Estimates, from a fitted model

# ML-estimated electrical resistivity [μΩ cm]; ML-estimated melting point [kelvins]
CPrPt2Si2, 102, 1800
Cr2Cu, 35.1, 1500
EuCr2Co2As4, 206, 1400
DyLi, 32.0, 950
EuFe2As1.4P0.6 [No. 139], 351, 1400
Rh1.96In0.04NiS4 [No. 227], 746, 1400
Mn5GeO2, 314, 1400
Co10GdGe2 [No. 139], 76, 1500
CuLaPd4, 24.0, 1600
Bi3K, 67, 660
CoSi0.9Ge0.1, 87, 1600
Mo2Sm, 46.6, 1800
AgCrPd2, 19.1, 1500
Be6GdIr, 60, 2000
B2CCo2Sc, 40.4, 1900
BiNiYb [No. 216], 100, 1400